Estimates for ideal, clean interfaces

Crystal; Functional; Remark; Result
Cr(110) deposited on Ta₂B(101); surrogate r2SCAN+rVV10; this method has passed no lab check, and failed one on pairs that react; reversible work per unit area to separate the interface into two free surfaces 4.3 J m⁻²
TaN(11-20) (P-6m2) on Ir₂P(111); surrogate r2SCAN+rVV10; -; work per unit area to separate the interface into two free surfaces 3.6 J m⁻²